Surrogate-model predictions for possibly hypothetical materials (not first-principles results).

The (11-1) surface of CuInW2O8 [C2/c] was studied in ML-r²SCAN, where its valence band maximum below the vacuum level equals 5.48 eV.

Pd2NiTm [Cmcm, no. 63] was studied in ML-r²SCAN, where its heat of formation equals -0.66 eV per atom.

Within ML-r²SCAN, the (2-1-12) facet of Na3Sr3Ge7Sb4Au6 [P312, no. 149] is found to have a surface energy per unit area of 0.58 J m-2.

Within ML-HSE, the (100) surface of MgBe6C2N2 [P1] (from the bulk band edges) is found to have a valence band maximum below the vacuum level of 4.04 eV.

TaTi4N5 [Immm, no. 71] was studied in ML-r²SCAN, where its resistivity ρ at 300 K equals 27.5 μΩ-cm.

The Ba vacancy in CaBa2Si2O7 [C2/c, no. 15] (at the defect's most favorable μ limit) was studied in ML-r2SCAN with HSE06 band edges (remark: further charges may be stable), where its ΔHf (EF = E_VBM + Eg/2) equals 0.74 eV.

Within ML-r2SCAN+rVV10, P21/m MoTe2(001) on F-43m HoAuSn(100) (remark: this method failed a lab check) is found to have an ideal work of separation of 0.86 J m-2.

a NdS(100)/CuBSe2(101) stack was studied in ML-r2SCAN+rVV10 with HSE06 band edges (remark: this method failed a lab check; 4f levels left out), where its electron Schottky barrier equals 1.28 eV.

Within ML-r²SCAN, Al3ZnSiN5 [P2221, no. 17] is found to have a compression modulus of 213 GPa.

The (111) surface of ThMnGe2 [Pnma] was studied in ML-r2SCAN+rVV10, where its work function equals 3.84 eV.

CuPd(110) on TiSi(110) (FeB structure) was studied in ML-r2SCAN+rVV10 (remark: this method failed a lab check), where its ideal work of separation equals 3.46 J m-2.

Within ML-HSE06 + SOC, a Zn0.625Cd0.375S0.5Se0.5/AlAs heterostructure, coherently strained to (110)-oriented Al0.1875Ga0.8125As (remark: this method failed a lab check) is found to have an Ev(Zn0.625Cd0.375S0.5Se0.5) - Ev(AlAs) of -0.73 eV.

The (001) facet of NiVZr [Amm2, no. 38] was studied in ML-r²SCAN, where its work function equals 3.70 eV.

GaIn2AlSr4O10 [P1, no. 1] was studied in ML-HSE, where its optical dielectric constant equals 3.47.

Within ML-r²SCAN, one osmium and one titanium atom with their lattice sites swapped in RhOs6Ni3Be2Ti12 [P-31m, no. 162] (charge: 0) is found to have a defect formation energy E_form of a closely spaced antisite pair of 1.67 eV.

Within ML-r2SCAN+rVV10 with HSE06 band edges, P63mc BeO(10-10) on Pm-3m KTaO3(100) is found to have an Ev(BeO) - Ev(KTaO3) of -0.49 eV.

W8Ru4Pd15Ta3 [P4/mmm, no. 123] was studied in ML-r²SCAN, where its modulus of rigidity equals 122 GPa.

amorphous ZnBaOx (Zn:Ba = 64:36) was studied in ML-r2SCAN+rVV10 (remark: a learned potential made the glass), where its formation energy E_f equals -2.05 eV per atom.

Within ML-HSE06 + SOC, a Zn0.125Mg0.875S0.6875Se0.3125/AlAs0.0625Sb0.9375 heterostructure, coherently strained to (001)-oriented ZnSe (remark: this method failed a lab check) is found to have an Ec(AlAs0.0625Sb0.9375) - Ec(Zn0.125Mg0.875S0.6875Se0.3125) of -0.19 eV.

One palladium and one antimony atom with their lattice sites swapped in PdMg4Sb [C2/c, no. 15] (charge: 0) was studied in ML-r²SCAN, where its defect formation energy E_form of a closely spaced antisite pair equals 0.85 eV.

amorphous In9Ge30Sb9S52 was studied in ML-r2SCAN+D3 (remark: a learned potential made the glass), where its energy of formation equals -0.24 eV per atom.

Al0.4375Ga0.5625As/GaAs on InP(001) was studied in ML-HSE06 + SOC (remark: this method failed a lab check), where its Ev(Al0.4375Ga0.5625As) - Ev(GaAs) equals -0.25 eV.

Within ML-r²SCAN, the (010) facet of WBaON2 [Pna21, no. 33] is found to have a valence band maximum below the vacuum level of 4.57 eV.

Within ML-r²SCAN, UWBi4O12 [P-1, no. 2] is found to have a compression modulus of 65 GPa.

Within ML-r2SCAN with HSE06's shift, amorphous Hf55Si27Al10Ti8 oxide (remark: a learned potential made the glass; this method failed a lab check) is found to have a predicted E_Tauc of 4.49 eV.

Within ML-r2SCAN+rVV10 with HSE06 band edges, Pbcm PbO(100) on Fm-3m Cs2ZrCl6(110), fit 2 is found to have an Ev(PbO) - Ev(Cs2ZrCl6) of 2.73 eV.

Within ML-r²SCAN, LaOS [Cmce, no. 64] (remark: without LO-TO splitting) is found to have a maximum zone-center phonon frequency (no LO-TO splitting) of 564 cm^-1.

ML PtS2 supported on As(0001) was studied in ML-r2SCAN+rVV10 with HSE06 band edges (remark: this method failed a lab check), where its electron Schottky barrier equals 0.43 eV.

Within ML-r2SCAN+rVV10 with HSE06 band edges, Cs2Se3(010) on CdTe(100) is found to have an Ev(Cs2Se3) - Ev(CdTe) of -0.33 eV.

Within ML-r²SCAN, Ca2Mo5Se4O10 [C2] is found to have a heat of formation of -1.97 eV per atom.

Within ML-r²SCAN, TaRb2Te3O12 [R-3m, no. 166] is found to have a predicted band gap of 0.00 eV.

Within ML-r2SCAN with HSE06's shift, amorphous lanthanum aluminum oxide (Al/(La+Al) = 0.05) (remark: a learned potential made the glass; this method failed a lab check) is found to have a predicted E_Tauc of 4.91 eV.